Estimated by a model fitted to DFT

{"formula": "tetragonal TiSb₂(101) grown on cubic Ag(111)", "xc": "estimated r²SCAN+rVV10", "work of separation [J/m²]": 1.59}
{"formula": "cubic ZrRh₃(110) grown on hexagonal CoSn(10-10)", "xc": "estimated r²SCAN+rVV10", "work of separation [J/m²]": 3.51}
{"formula": "cubic Rh(100) grown on hexagonal WS₂(0001)", "xc": "estimated r²SCAN+rVV10", "remark": "this method failed a lab check: work of separation", "work of separation [J/m²]": 1.8}
{"formula": "cubic SrTiO₃(100) grown on tetragonal MgGeP₂(001)", "xc": "estimated r²SCAN+rVV10", "work of separation [J/m²]": 1.26}
{"formula": "P63/mmc Mg(0001) on R-3m Bi2Te3(0001)", "xc": "estimated r²SCAN+rVV10", "remark": "this method failed a lab check: work of separation", "work of separation [J/m²]": 0.57}
{"formula": "orthorhombic Ga(111) grown on cubic Au(100)", "xc": "estimated r²SCAN+rVV10", "work of separation [J/m²]": 2.25}
{"formula": "tetragonal Mo₂N(101) grown on hexagonal Hf(10-10)", "xc": "estimated r²SCAN+rVV10", "work of separation [J/m²]": 4.77}
{"formula": "cubic DyH₂(110) grown on orthorhombic YF₃(010)", "xc": "estimated r²SCAN+rVV10", "remark": "this method failed a lab check: work of separation", "work of separation [J/m²]": 0.79}
{"formula": "cubic TlBr(110) grown on trigonal AgScSe₂(0001)", "xc": "estimated r²SCAN+rVV10", "work of separation [J/m²]": 0.76}
{"formula": "tetragonal TaAs(001) grown on trigonal Co₂AlSi₂(0001)", "xc": "estimated r²SCAN+rVV10", "work of separation [J/m²]": 4.75}
{"formula": "P63/mmc Re(0001) on P63/mmc InSe(0001)", "xc": "estimated r²SCAN+rVV10", "remark": "this method failed a lab check: work of separation", "work of separation [J/m²]": 0.99}
{"formula": "I41/amd Sn(110) on R-3m Al4C3(0001)", "xc": "estimated r²SCAN+rVV10", "remark": "this method failed a lab check: work of separation", "work of separation [J/m²]": 0.59}
{"formula": "hexagonal YSi₂(11-20) grown on orthorhombic Ag₂BaSnS₄(010)", "xc": "estimated r²SCAN+rVV10", "remark": "this method failed a lab check: work of separation", "work of separation [J/m²]": 0.63}
{"formula": "P4/mmm MnPd(001) on I4/mcm Hf2Si(001)", "xc": "estimated r²SCAN+rVV10", "work of separation [J/m²]": 3.67}
{"formula": "hexagonal Zr(0001) grown on tetragonal Ta₂Si(211)", "xc": "estimated r²SCAN+rVV10", "work of separation [J/m²]": 4.09}
{"formula": "cubic VRh₃(100) grown on cubic Ag(100)", "xc": "estimated r²SCAN+rVV10", "work of separation [J/m²]": 3.24}
{"formula": "cubic V₃Sb(100) grown on cubic PrMg(100)", "xc": "estimated r²SCAN+rVV10", "work of separation [J/m²]": 2.56}
{"formula": "orthorhombic Au₂O₃(110) grown on rhombohedral NaInS₂(10-14)", "xc": "estimated r²SCAN+rVV10", "work of separation [J/m²]": 1.99}
{"formula": "hexagonal AuSn(10-11) grown on tetragonal SrNb₄O₆(001)", "xc": "estimated r²SCAN+rVV10", "work of separation [J/m²]": 1.21}
{"formula": "rhombohedral CuCrO₂(1-102) grown on orthorhombic ScAlN₂(100) [wurtzite (11-20)]", "xc": "estimated r²SCAN+rVV10", "work of separation [J/m²]": 1.52}
{"formula": "hexagonal Si₃N₄(0001) grown on cubic CdF₂(111)", "xc": "estimated r²SCAN+rVV10", "work of separation [J/m²]": 2.68}
{"formula": "orthorhombic IrSi(010) grown on orthorhombic TaNi₃(100)", "xc": "estimated r²SCAN+rVV10", "work of separation [J/m²]": 4.25}
{"formula": "Cmcm TiSi2(001) on Fm-3m LiBr(100)", "xc": "estimated r²SCAN+rVV10", "remark": "this method failed a lab check: work of separation", "work of separation [J/m²]": 0.29}
{"formula": "P4/mbm Nb3B2(111) on P63/mmc AuSn(10-10)", "xc": "estimated r²SCAN+rVV10", "work of separation [J/m²]": 2.92}